BaAuAl4(021) surface (Cmcm, #63) by ML-r²SCAN -> γ_surf 0.78 J m-2
Cu3Ga2Au(151) surface (Cmmm, #65) by ML-r²SCAN -> γ_surf 0.96 J m-2
C9H12N4S(011) surface (P-1, #2) by ML-r²SCAN -> γ_surf 0.06 J m-2
PdSi15Lu8P8(22-3) surface (C2, #5) by ML-r²SCAN -> γ_surf 1.10 J m-2
ScNb2Al(100) surface (P4/mmm, #123) by ML-r²SCAN -> γ_surf 1.86 J m-2
MgNiSn(100) surface (Pnma, #62) by ML-r²SCAN -> γ_surf 0.98 J m-2
Cs4ReO4F3(21-30) surface (P-62c, #190) by ML-r²SCAN+rVV10 -> γ_surf 0.32 J m-2
Sr4Pd3Bi8 (P-4m2), (001) surface by ML-r²SCAN -> γ_surf 0.51 J m-2